formula  space group  theory  abs(dh) [pC/N]
Y3MnInTe7  #173  ML-r²SCAN and HSE06  6.28
V2Mn3O8  Pmn21  ML-r²SCAN+U and PBEsol+U  2.58
NaGaSeS  I212121  ML-r²SCAN  0.00
Ag2MgSnS4  #31  ML-r²SCAN  0.63
MnW2Cl10  #9  ML-r²SCAN+U+rVV10 and HSE06  0.71
RhB5O8(OH)2  #5  ML-r²SCAN  3.71
KVAg2BO3F5  #143  ML-r²SCAN and HSE06  5.09
Co3MgS4  #215  ML-r²SCAN+U and HSE06  0.00